These calculated values have been blurred a little, so none is exact

We ran approximate hybrid DFT (HSE06) on Si substituting for Hf next to the N interstitial in monoclinic hafnium oxide (remark: the host may rearrange around Si_Hf–N_i(-3); N_i(-3) can rearrange into a lower defect; the host may rearrange around N_i(-3); N_i can rearrange into a lower defect) and found that its binding energy (positive if they attract) (Si_Hf(0) + N_i(-3) → Si_Hf–N_i(-3)) is 1.81 eV.
When F on O's site next to Si on In's site in bixbyite In2O3 (Ia-3) is calculated with approximate hybrid DFT (HSE06), the binding energy (positive if they attract) (Fermi level at the conduction band's bottom) is -0.05 eV.
We ran approximate hybrid DFT (HSE06) on Si substituting for Ga next to a native O interstitial in monoclinic gallium oxide and found that its binding energy (positive if they attract) (Fermi level at mid-gap) is 0.4 eV.
We ran approximate hybrid DFT (HSE06) on B substituting for C next to O substituting for C in 3C-silicon carbide (F-43m) and found that its binding energy (positive if they attract) (B_C(-1) + O_C(+2) → B_C–O_C(+1)) is 1.14 eV.
When Ga substituting for Si next to Zr substituting for Si in α-quartz silica (P3_221) is calculated with approximate hybrid DFT (HSE06), the binding energy (positive if they attract) (between neutral defects) is 0.28 eV.
We ran approximate hybrid DFT (HSE06) on Sr substituting for Hf next to the H interstitial in HZO (Pc) (ordered alloy phase) and found that its binding energy (positive if they attract) (Sr_Hf(-2) + H_i(-1) → Sr_Hf–H_i(-3)) is 0.74 eV.
When a substitutional Sn dopant next to the H interstitial in diamond cubic silicon is calculated with approximate hybrid DFT (HSE06), the binding energy (positive if they attract) (between neutral defects) is 0.06 eV.